Machine-learning estimates, not calculations

According to ML-HSE, S migration by the vacancy mechanism in SiC (F-43m) (3C, on C's site, paired with a vacancy of C, charge +1) has a migration barrier of 4.73 eV.
According to ML-HSE, a Cr–Cu defect pair (Crᵢ–Cuᵢ) in baddeleyite-type hafnium dioxide has a binding energy of the complex (Fermi energy at the conduction band edge, > 0 is attractive) of 0.35 eV.
According to ML-predicted HSE, a Sn–Mn defect pair (Sn_Si–Mnᵢ) in diamond cubic silicon (remark: shallow levels aren't counted) has a trap depth Ec − Et (+/0) of 0.11 eV.